A fitted model's guesses for known or invented materials:

With ML-HSE06+SOC, we obtain for the junction between In₀.₂₅Ga₀.₇₅As₀.₆₂₅P₀.₃₇₅ and ZnSe (substrate: GaAs(001)) (remark: this method failed a lab check) a valence band offset ΔEv (positive if lower in ZnSe) of 0.78 eV.
With ML-HSE06+SOC, we obtain for In0.25Ga0.75P/Al0.25Ga0.75As on GaAs(110) (remark: this method failed a lab check) a valence band offset ΔEv (positive if lower in Al₀.₂₅Ga₀.₇₅As) of -0.27 eV.